Machine-learning estimates for real and hypothetical materials.

ML-r2SCAN+rVV10 run on vanadium palladium copper phosphide VPdCuP2 (#12) finished: formation energy with SOC = -0.5 eV atom⁻¹
ML-r2SCAN+rVV10 run on lanthanum yttrium indium telluride LaY2InTe6 (#31) finished: electron effective mass along [001] = 0.7 m0
ML-r2SCAN run on Sr4Ni3Ge16 (I4cm) finished: optical reflectivity R at 550 nm = 57 %
ML-r2SCAN run on lanthanum gold scandium telluride LaAuSc2Te6 (#36) finished: estimated E_g^SOC = 0.2 eV
ML-r2SCAN run on Zr15TiZn2Ga9Pt (#47) finished: average speed of sound = 3.0 km s⁻¹
ML-r2SCAN+rVV10 run on francium arsenide FrAs2 (#12) finished: formation energy with SOC = -0.4 eV atom⁻¹
ML-r2SCAN run on La-Pd-Al compound LaPd2Al4 (#65) finished: imaginary part of the interband dielectric function at 5 eV = 6.8
ML-r2SCAN+rVV10 run on amorphous In9Ge7Se84 (at.%) (remark: a learned potential made the glass) finished: bond length (mean) = 2.47 Å
ML-r2SCAN run on Ce-Al-In-Ag compound Ce3Al2In10Ag9 (#221) finished: T_D derived from the average phonon frequency = 208 K
ML-r2SCAN run on thallium scandium sulfide TlSc3S5 (#62) finished: frequency of the highest polar LO mode = 402 cm⁻¹
ML-r2SCAN run on Y-Pt-Zn compound Y4PtZn3 (#189) finished: C44 = 33 GPa
ML-r2SCAN run on Zr4IrCu (I422) finished: lowest bulk plasmon energy = 16 eV